Rough figures, taken from calculations and perturbed at random

According to approximate HSE06, interstitial Co (Co_i) diffusion in fluorite-type CaF2 (charge state +1, unpaired electrons: 2) has a migration barrier (in all three dimensions) of 1.74 eV.
According to approximate r2SCAN, vacancy-mediated Zn diffusion on the Al sublattice in fcc Al has a migration barrier (in all three dimensions) of 0.72 eV.
At the approximate HSE06 level, interstitial Cr (Cr_i) diffusion in diamond-cubic Ge (charge state +1, unpaired electrons: 5) shows a migration barrier (in all three dimensions) of 0.48 eV.
According to approximate r2SCAN, vacancy-mediated Mg diffusion on the Zn sublattice in zincblende ZnTe (charge state -2) has a migration barrier (in all three dimensions) of 1.33 eV.
According to approximate HSE06, interstitial Ca (Ca_i) diffusion in wurtzite ZnO (charge state +2) (remark: In r2SCAN a form with the displaced host atom further from the guest, or the host further rearranged, lies up to 0.3 eV below the lowest compact form) has a migration barrier (within the (0 0 1) plane) of 0.71 eV.
At the approximate HSE06 level, W migration by the interstitial mechanism in In2O3 (Ia-3) (bixbyite, charge +6) (remark: r2SCAN's barrier changed by -1.14 eV from the smaller supercell to the larger, so it may not be converged in the cell's size; In r2SCAN a form with the displaced host atom further from the guest, or the host further rearranged, lies up to 1.2 eV below the lowest compact form) shows a migration barrier (in all three dimensions) of 1.43 eV.
According to approximate r2SCAN, interstitial Cu (Cu_i) diffusion in rhombohedral AlLaO3 (charge state +2, unpaired electrons: 1) has a migration barrier (in all three dimensions) of 1.94 eV.
According to approximate r2SCAN, vacancy-mediated F diffusion on the O sublattice in θ-Al2O3 (charge state +1) (remark: At the highest saddle the closed shell isn't the lowest electronic state) has a migration barrier (along [0 1 0]) of 3.86 eV.
At the approximate r2SCAN level, interstitial Si (Si_i) diffusion in tetragonal SnO (charge state 0) (remark: In r2SCAN a form with the displaced host atom further from the guest, or the host further rearranged, lies up to 0.2 eV below the lowest compact form; In r2SCAN, at the lowest form, the triplet lies only +0.07 eV from the closed shell before it relaxes, and no path was calculated in it) shows a migration barrier (within the (0 0 1) plane) of 2.42 eV.
At the approximate r2SCAN level, vacancy-mediated P diffusion on the N sublattice in rocksalt ZrN shows a migration barrier (in all three dimensions) of 4.43 eV.
At the approximate HSE06 level, Cu migration by the interstitial mechanism in HfZrO4 (Pc) (ordered ferroelectric, charge +1) shows a migration barrier (along [1 0 0]) of 0.69 eV.
At the approximate r2SCAN level, interstitial La (La_i) diffusion in 4H-SiC (charge state +3) shows a migration barrier (within the (0 0 1) plane) of 2.3 eV.
According to approximate r2SCAN, vacancy-mediated Ti diffusion on the Sn sublattice in rutile SnO2 (charge state -4) has a migration barrier (along [0 0 1]) of 3.28 eV.
According to approximate r2SCAN, interstitial Mg (Mg_i) diffusion in orthorhombic YF3 (charge state +2) has a migration barrier (along [0 1 0]) of 2.04 eV.
According to approximate r2SCAN, Cr migration by the vacancy mechanism in Ru (P63/mmc) (hcp, on Ru's site, paired with a vacancy of Ru) has a migration barrier (in all three dimensions) of 2.19 eV.
At the approximate r2SCAN level, vacancy-mediated S diffusion on the O sublattice in β-Ga2O3 (charge state 0) shows a migration barrier (along [0 1 0]) of 3.49 eV.